ML estimates for possibly hypothetical materials (not first-principles results).

1. Ni2PdP (space group I-4), (100) surface: ML-r2SCAN vacuum work function 4.81 eV
2. (112) Al2MgSr2 surface (space group Immm, No. 71): ML-r2SCAN vacuum work function 3.09 eV